Q: What does ML-r²SCAN give for Hf2Ti2PAs (I4mm)?
A: The transverse sound speed is 3.1 km/s.

Task: estimate the ML-r²SCAN result for SrTi2Pt2 (I4/mmm).
Answer: transverse sound speed 2.2 km/s

Q: What does ML-r²SCAN give for K<sub>3</sub>(HF)<sub>2</sub>(HTeO<sub>4</sub>)(TeO<sub>4</sub>) (#5)?
A: The transverse sound speed is 2.0 km/s.

Q: What does ML-r²SCAN give for HfMgFeAs2Ir5 (Pmmm)?
A: The transverse sound speed is 2.3 km/s.

Q: What does ML-r²SCAN give for LaZn<sub>6</sub>Ti<sub>2</sub> (#123)?
A: The transverse sound speed is 2.7 km/s.

Q: What does ML-r²SCAN+rVV10 give for Ba<sub>3</sub>ZrBi<sub>4</sub>Sb (#166)?
A: The transverse sound speed is 1.5 km/s.

Q: What does ML-r²SCAN+rVV10 give for Sc<sub>6</sub>Ge<sub>2</sub>SbTe<sub>3</sub> (#12)?
A: The transverse sound speed is 2.9 km/s.

Task: estimate the ML-r²SCAN result for HfTi<sub>3</sub>P<sub>2</sub>O<sub>2</sub> (#156).
Answer: transverse sound speed 3.8 km/s

Task: estimate the ML-r²SCAN result for Nb<sub>2</sub>CS (#194).
Answer: transverse sound speed 3.8 km/s

Task: estimate the ML-r²SCAN result for Cu<sub>3</sub>Ti<sub>2</sub>Ta<sub>2</sub>O<sub>12</sub> (#12).
Answer: transverse sound speed 4.2 km/s

Q: What does ML-r²SCAN give for Zr<sub>13</sub>Mn<sub>14</sub>Co<sub>3</sub>Si<sub>6</sub>Ge<sub>3</sub> (#119)?
A: The transverse sound speed is 3.6 km/s.

Task: estimate the ML-r²SCAN result for TmMg<sub>7</sub> (#63).
Answer: transverse sound speed 2.6 km/s

Task: estimate the ML-r²SCAN result for Sr8CuSi2 (C2/m).
Answer: transverse sound speed 2.0 km/s

Q: What does ML-r²SCAN+U give for CaBeCrP5O16 (P1)?
A: The transverse sound speed is 3.8 km/s.

Q: What does ML-r²SCAN give for La<sub>3</sub>Rh<sub>2</sub>Ga<sub>2</sub>N<sub>3</sub> (#139)?
A: The transverse sound speed is 2.7 km/s.

Task: estimate the ML-r²SCAN result for Hf<sub>2</sub>TaVSi<sub>2</sub> (#71).
Answer: transverse sound speed 3.0 km/s